Estimated by a model fitted to DFT

R-3m RbHoSe2(0001) with a P-6m2 MoP(10-10) overlayer by ML-r2SCAN+rVV10 (remark: this method failed a lab check: work of separation) → interface separation energy 0.4 J/m²
Fm-3m NaCl(100) with a F-43m TiCoSb(110) overlayer by ML-r2SCAN+rVV10 → interface separation energy 0.4 J/m²
F-43m TiNiSn(110) with a Fm-3m Mg2Sn(110) overlayer by ML-r2SCAN+rVV10 → interface separation energy 1.9 J/m²
Cmce Bi2TeO6(110) with an I4_1/amd YSi2(001) overlayer by ML-r2SCAN+rVV10 (remark: this method failed a lab check: work of separation) → interface separation energy 2.7 J/m²
Pd(111)/scheelite-structured BaWO4(101) stack by ML-r2SCAN+rVV10 (remark: this method failed a lab check: a work of adhesion's change between two substrates) → work of interfacial separation per unit area 0.7 J/m²
I-42d AgAlTe2(110) with a P6_3/mmc TaS2(0001) overlayer by ML-r2SCAN+rVV10 (remark: this method failed a lab check: work of separation) → interface separation energy 0.2 J/m²
Fm-3m CaSe(100) on Cmc21 BaZnF4(010) by ML-r2SCAN+rVV10 → interface separation energy 0.8 J/m²
I-42d MgSiAs2(101) on P3121 BaZnO2(01-12) by ML-r2SCAN+rVV10 → interface separation energy 1.7 J/m²
Cmcm Y3Ge4(001) with a P4_2/nmc Nb4O5(101) overlayer by ML-r2SCAN+rVV10 → interface separation energy 2.4 J/m²
P-6m2 TaN(10-10) with a Pnma PdSi(111) overlayer by ML-r2SCAN+rVV10 → interface separation energy 1.8 J/m²
P-6m2 WC(10-10) with a P6_3/mmc Lu(10-10) overlayer by ML-r2SCAN+rVV10 → interface separation energy 4.4 J/m²
P42/nmc HfO2(100) on I4/mmm KrF2(101) by ML-r2SCAN+rVV10 → interface separation energy 1.1 J/m²